Output of a DFT surrogate for known or invented materials (not calculations).

When Bi4SnS7 [P-3m1, No. 164] is calculated with ML-r2SCAN, the bulk modulus K is 28.3 GPa.

We ran ML-HSE06 on the (010) face of HgAs2 [Pna2_1, No. 33] (from the bulk band edges) and found that its ionization energy is 4.98 eV.

We ran ML-r2SCAN+rVV10 on cubic Mg2Ge (111)/cubic InP (111)B, fit 2 (remark: this method failed a lab check) and found that its separation work is 1.27 J/m².

When β-In0.25Ga1.75O3/β-AlIn0.5Ga0.5O3 on β-Al0.25In0.25Ga1.5O3(010) is calculated with an ML model of a dielectric-dependent hybrid + spin-orbit coupling (remark: this method failed a lab check), the band offset CBM(β-AlIn0.5Ga0.5O3) − CBM(β-In0.25Ga1.75O3) is 0.29 eV.

We ran ML-r2SCAN+rVV10 on the ZrN (110)–Ir (001) interface (remark: this method failed a lab check) and found that its ideal work of separation (W_sep) is 4.54 J/m².

When DyTi2Ga4 [I4/mmm, No. 139] is calculated with ML-r2SCAN, the bulk modulus K is 103 GPa.

We ran ML-HSE06 on Y0.55Ta0.33Si0.12O1.89 glass (remark: a learned potential made the glass) and found that its predicted electronic band gap taking tail states into account is 5.05 eV.

We ran ML-r2SCAN+rVV10 on LiUBr2Cl4 [C2, No. 5] and found that its enthalpy of formation is -1.84 eV per atom.

When the (201) surface of BaPd2C2 [P4/mbm] is calculated with ML-PBEsol, the electron work function is 3.02 eV.

We ran ML-r2SCAN+rVV10 on KLiGe10O21 [P2/c, No. 13] and found that its bulk modulus K is 87 GPa.

When Sc11Tc3Mo2Ir4Pt2 [I-4] is calculated with ML-r2SCAN, the bulk resistivity at room temperature is 24.6 μΩ cm.

We ran ML-r2SCAN on InGaV2O8 [P-3m1, No. 164] and found that its shear modulus is 44.8 GPa.